# Machine-learning estimates for known or invented materials (not calculations)

[ML-r2SCAN+rVV10] CuAu(101) coating on WO3(001) (monoclinic tungsten trioxide structure) (remark: this method failed a lab check): work of separation = 0.63 J/m²
[ML-r2SCAN+rVV10] NiAl(110) on TiSi2(001) (C54 structure) (remark: this method failed a lab check): work of separation = 3.11 J/m²
[ML-r2SCAN+rVV10] Cr(110) coating on YOF(0001) (rhombohedral oxyfluoride structure) (remark: this method failed a lab check): work of separation = 0.63 J/m²
[ML-r2SCAN+rVV10] Sn(100) coating on Sc-terminated ScB2(0001) (aluminium diboride structure) (remark: this method failed a lab check): work of separation = 2.71 J/m²
[ML-r2SCAN+rVV10] K(110) coating on LiF(110) (rock salt structure) (remark: this method failed a lab check): work of separation = 0.22 J/m²
[ML-r2SCAN+rVV10] Sc(0001) coating on AlF3(01−12) (rhombohedral trifluoride structure) (remark: this method failed a lab check): work of separation = 1.55 J/m²
[ML-r2SCAN+rVV10] Nb(110) coating on TeO2(100) (paratellurite structure) (remark: this method failed a lab check): work of separation = 5.01 J/m²
[ML-r2SCAN+rVV10] Cr(110) on V-ended V3Si(001) (A15 structure) (remark: this method failed a lab check): work of separation = 4.19 J/m²
[ML-r2SCAN+rVV10] Ni(111) on TiSi2(111) (C54 structure) (remark: this method failed a lab check): work of separation = 3.93 J/m²
[ML-r2SCAN+rVV10] Pb(001) coating on C(110) (diamond structure) (remark: this method failed a lab check): work of separation = 1.89 J/m²
[ML-r2SCAN+rVV10] W(110) on NaCl(110) (rock salt structure) (remark: this method failed a lab check): work of separation = 0.63 J/m²
[ML-r2SCAN+rVV10] Al3Sc(111) coating on ZrO2(100) (polar orthorhombic hafnia structure) (remark: this method failed a lab check): work of separation = 1.48 J/m²